None of the values below was calculated or measured; each is a machine-learned estimate of what the named method would yield. Some random noise has been added.

Applied to the Ru(0001)/Sr-ended SrSnO3(010) (orthorhombic perovskite structure) interface with 3.1 C atoms per square nanometre (remark: this method failed a lab check: a work of adhesion's change between two substrates), estimated r2SCAN+rVV10 gives the work of separation after relaxation as 1.4 J/m².
Density functional theory with estimated HSE06 puts the binding energy for the B-on-Zn substitution next to B at an interstitial site in zinc-blende ZnSe (remark: all defects neutral) at about 2.54 eV.
The short answer is that the estimated r2SCAN energy of segregation (dopant at the optimal interface site minus dopant in the semiconductor) for HfSn on Ge(001) with Zn on the Ge sublattice at the interface (remark: an idealized interface) is -0.62 eV.
According to estimated r2SCAN, the impurity-modified work of separation for the TiN(001)-on-Pd2Si(11-21) (Fe2P structure) interface carrying an amount of N equivalent to 0.12 ML (remark: not checked against measurements) equals 1.2 J/m².
Method: estimated r2SCAN+rVV10; property: interfacial work of separation; structure: a layer of Ag(111) on a substrate of W2C(101) (ζ-Fe2N structure) with O impurities at 1.1e15 cm⁻² sandwiched between them (remark: this method has passed no lab check, and failed one on pairs that react); value: 0.86 J/m2.
For Cu(111)/Co2Si-type Ni2Si(210) with O at a coverage of 0.36 ML between film and substrate (remark: not checked against measurements), estimated r2SCAN gives the relaxed adhesion energy (work per area to split the interface, minimized over which surface keeps the impurity) as 1.0 J/m².
The table lists the estimated r2SCAN+rVV10 relaxed work of separation (impurity left on the energetically preferred surface) for the Ag(111)/baddeleyite-type HfO2(111) stack with 1.2e15 atoms/cm² of C between the layers (remark: this method failed a lab check: a work of adhesion's change between two substrates) as 0.41 J/m².
Estimated r2SCAN predicts the dopant segregation energy for an extra Ti atom between lattice sites at the junction of Ta and Si(001) (remark: an idealized interface) to be -2.6 eV.
The defect-defect binding energy for substitutional Cd on the Ge site and Sn occupying one Si site on neighbouring sites in SiGe, ordered as zinc blende (the real alloy is random) (remark: all defects neutral), according to estimated HSE06, is 0.24 eV.
With exchange and correlation described by estimated HSE06, the binding energy for Sb occupying one La site with one As atom in place of a host O atom as its nearest neighbour in La2O3 (P-3m1) (remark: all defects neutral) is about 3.1 eV.
Here the neutral binding energy (referenced to the two isolated neutral defects, positive if pairing is favoured) for a pair of adjacent defects in bixbyite In2O3 comprising the Co interstitial and one Te atom in place of a host O atom is given by estimated HSE06 as about 0.37 eV.
Q: What is the estimated r2SCAN+rVV10 relaxed work of separation (impurity left on the energetically preferred surface) for a film of Sn(100) on MoB(110) (α-MoB structure) with 0.75 ML of S at the interface (remark: this method has passed no lab check, and failed one on pairs that react)? A: 0.4 J/m2.
The estimated r2SCAN+rVV10 result for the relaxed film-substrate work of separation of TiAl(101) in contact with NiGe(111) (MnP structure) across an interface containing C at a coverage of 2/3 ML (remark: this method has passed no lab check, and failed one on pairs that react) is 2.14 J/m².
The short answer is that the estimated HSE06 pairing energy (isolated neutral defects minus neutral pair, positive if bound) for the nearest-neighbour pair of a single vanadium atom replacing Si and the Ni-on-Si substitution in 4H-SiC is 2.9 eV.
Modelling the first-neighbour pair formed by Ti on the B sublattice and one Ca atom in place of a host B atom in cubic BN with estimated HSE06, one finds that the binding energy (separated minus paired, all defects neutral) is 3.5 eV.
Our estimated r2SCAN estimate of the impurity-modified work of separation for the Cd(0001)/HfO2(001) (tetragonal zirconia structure) interface after the addition of 6.7 B atoms per square nanometre (remark: not checked against measurements) is 0.4 J/m².
